Estimated by a model fitted to DFT

With ML-estimated HSE06, we obtain for a complex of a nitrogen interstitial and a lithium interstitial (N_i–Li_i) in Si an association energy for EF at the CBM (positive if bound) of 1.37 eV.
Calculations on a complex of a copper interstitial and substitutional hafnium on the aluminum site (Cu_i–Hf_Al) in alpha-Al2O3 with ML-predicted HSE06 yield an association energy for neutral pair from neutral constituents (positive if bound) of 2.36 eV.
With ML-estimated HSE06, we obtain for a complex of a sodium interstitial and substitutional strontium on the hafnium site (Na_i–Sr_Hf) in o-HfO2 (Pca21) an association energy for neutral pair from neutral constituents (positive if bound) of 4.79 eV.
Calculations on a complex of substitutional boron on the gallium site and substitutional boron on the gallium site (B_Ga–B_Ga) in GaN with surrogate HSE06 yield an association energy for neutral pair from neutral constituents (positive if bound) of -0.05 eV.
With ML-estimated HSE06, we obtain for a complex of substitutional tungsten on the zirconium site and substitutional chlorine on the oxygen site (W_Zr–Cl_O) in monoclinic ZrO2 (P21/c) an association energy for Cl_O′ + W_Zr′ ⇌ (Cl_O–W_Zr)′′ (positive if bound) of 1.02 eV.
With ML-predicted HSE06, we obtain for Sb on C's site next to Ti on Si's site in 4H-SiC (P63mc) an association energy for Sb_C^{••} + Ti_Si^{×} ⇌ (Sb_C–Ti_Si)^{••} (positive if bound) of 0.74 eV.
With ML-estimated HSE06, we obtain for a complex of a fluorine interstitial and substitutional antimony on the silicon site (F_i–Sb_Si) in α-quartz SiO2 (P3221) an association energy for Sb_Si′ + F_i′ ⇌ (Sb_Si–F_i)′′ (positive if bound) of -0.18 eV.
With ML-HSE06, we obtain for a complex of substitutional silicon on the indium site and an oxygen antisite on the indium site (Si_In–O_In) in InGaZnO4 (P2/m) (alloy with ordered site occupancy) an association energy for O_In^{••} + Si_In^{•} ⇌ (O_In–Si_In)^{•••} (positive if bound) of 0.34 eV.
Calculations on a complex of substitutional selenium on the oxygen site and substitutional sodium on the gallium site (Se_O–Na_Ga) in beta-Ga2O3 (C2/m) with ML-predicted HSE06 yield an association energy for Na_Ga^{×} + Se_O^{••••} ⇌ (Na_Ga–Se_O)^{••••} (positive if bound) of 4.86 eV.
Calculations on a complex of a vanadium interstitial and a sodium interstitial in InP with estimated HSE06 yield an association energy for EF at the VBM (positive if bound) of -0.79 eV.
With ML-HSE06, we obtain for a complex of a carbon interstitial and a carbon interstitial (C_i–C_i) in AlN an association energy for C_i^{×} + C_i^{×} ⇌ (C_i–C_i)^{×} (positive if bound) of 3.46 eV.
Calculations on a complex of substitutional strontium on the lanthanum site and substitutional selenium on the oxygen site (Sr_La–Se_O) in A-La2O3 with ML-predicted HSE06 yield an association energy for EF at midgap (positive if bound) of 0.21 eV.
With surrogate HSE06, we obtain for a complex of a hydrogen interstitial and substitutional zirconium on the scandium site (H_i–Zr_Sc) in cubic Sc2O3 (Ia-3) an association energy for EF at the CBM (positive if bound) of 0 eV.
With ML-HSE06, we obtain for a complex of an arsenic interstitial and substitutional iron on the gallium site (As_i–Fe_Ga) in GaAs an association energy for neutral pair from neutral constituents (positive if bound) of 1.35 eV.
Calculations on a complex of substitutional sulfur on the oxygen site and substitutional manganese on the zirconium site (S_O–Mn_Zr) in HfZrO4 (Pc) (alloy with ordered site occupancy) with ML-HSE06 yield an association energy for neutral pair from neutral constituents (positive if bound) of 1.44 eV.
With ML-HSE06, we obtain for a complex of substitutional chlorine on the sulfur site and substitutional aluminum on the molybdenum site (Cl_S–Al_Mo) in molybdenite (MoS2) (P63/mmc) an association energy for Al_Mo′′ + Cl_S^{×} ⇌ (Al_Mo–Cl_S)′′ (positive if bound) of 1.6 eV.
With surrogate HSE06, we obtain for a complex of a manganese interstitial and substitutional iron on the germanium site (Mn_i–Fe_Ge) in rutile GeO2 (P42/mnm) an association energy for Fe_Ge′ + Mn_i^{×} ⇌ (Fe_Ge–Mn_i)′ (positive if bound) of 0.73 eV.
Calculations on La on Zn's site next to Mg on Zn's site in wurtzite ZnO (P63mc) with ML-estimated HSE06 yield an association energy for La_Zn^{•} + Mg_Zn^{×} ⇌ (La_Zn–Mg_Zn)^{•} (positive if bound) of 0.02 eV.